ML-HSE06 predicts that Ba3Al2N4 (space group C2/c, No. 15) has a formation enthalpy of -0.89 eV atom⁻¹.